Cd2VNb2O8 [P-1]; ML-r2SCAN+U; G: 40.7 GPa
MnFe7Si4 [Pmmm]; ML-r2SCAN; G: 94 GPa
WNi2Pt3 [Cmmm]; ML-r2SCAN; G: 113 GPa
Cu6Au3Ge [P21/m]; ML-r2SCAN; G: 31.2 GPa
Ba4ErSc2Zn2In3Te15 [Cmc21]; ML-r2SCAN+rVV10; G: 18.4 GPa
Hf2CoPtN [P4/mmm]; ML-r2SCAN; G: 104 GPa
Ir5Zn2GeB2 [P4/mbm]; ML-r2SCAN; G: 94 GPa
Zn3Al [P42/mnm]; ML-r2SCAN; G: 22.7 GPa
Ho9Si4C8O36F3 [P212121]; ML-r2SCAN; G: 58 GPa
Ta8Si12Sn3Ge [C2/m]; ML-r2SCAN; G: 116 GPa
P28Pt8Rh13 [P-6m2]; ML-r2SCAN; G: 89 GPa
TiZnGe [I4/mmm]; ML-r2SCAN; G: 62 GPa
Ba2SrGe [Cmcm]; ML-r2SCAN+rVV10; G: 10.9 GPa
Y4Rh7Si6 [Im-3m]; ML-r2SCAN; G: 92 GPa
Li4Al4Zn3FeTe16 [P4mm]; ML-r2SCAN+D4; G: 13.1 GPa
BeGa4S7 [Pmn21]; ML-r2SCAN+rVV10; G: 27.1 GPa